a-Al$_{0.78}$Si$_{0.2}$Ti$_{0.02}$O$_{1.61}$
functional: ML-r2SCAN with HSE06's shift
remark: a learned potential made the glass; this method failed a lab check
predicted Tauc gap: 4.7 eV

a-Ge$_{0.24}$Te$_{0.38}$Se$_{0.38}$
functional: ML-r2SCAN with HSE06's shift
remark: a learned potential made the glass; this method failed a lab check
predicted Tauc gap: 1.0 eV

amorphous Sb9As32Se59
functional: ML-r2SCAN with HSE06's shift
remark: a learned potential made the glass; this method failed a lab check
predicted Tauc gap: 1.5 eV

a-Si$_{0.47}$S$_{0.53}$
functional: ML-r2SCAN with HSE06's shift
remark: a learned potential made the glass; this method failed a lab check
predicted Tauc gap: 2.4 eV

amorphous Si81Ba19 oxynitride with 20% N
functional: ML-r2SCAN with HSE06's shift
remark: a learned potential made the glass; this method failed a lab check
predicted Tauc gap: 5.5 eV

a-Ga$_{0.39}$Sn$_{0.37}$Si$_{0.24}$O$_{1.8}$
functional: ML-r2SCAN with HSE06's shift
remark: a learned potential made the glass; this method failed a lab check
predicted Tauc gap: 3.2 eV

a-Al$_{0.93}$Hf$_{0.07}$O$_{1.53}$
functional: ML-r2SCAN with HSE06's shift
remark: a learned potential made the glass; this method failed a lab check
predicted Tauc gap: 5.9 eV

amorphous Si47Y34Ge19 oxide
functional: ML-r2SCAN with HSE06's shift
remark: a learned potential made the glass; this method failed a lab check
predicted Tauc gap: 5.8 eV